Surrogate-model predictions for real and hypothetical materials (not first-principles results).

| formula | functional | remark | W_sep [J m-2] |
|---|---|---|---|
| Cmcm DyCl3(001) on P-3m1 BaMg2As2(0001) | ML-r2SCAN+rVV10 | this method failed a lab check | 0.24 |
| Fm-3m NaBr(100) on Pm-3m RbCl(110), fit 2 | ML-r2SCAN+rVV10 | this method failed a lab check | 0.26 |
| hexagonal YGa2(10-11)/trigonal PtS2(0001) stack | ML-r2SCAN+rVV10 | this method failed a lab check | 1.06 |
| tetragonal Th2N2Te(101)/trigonal HfTe2(0001) stack | ML-r2SCAN+rVV10 | this method failed a lab check | 0.51 |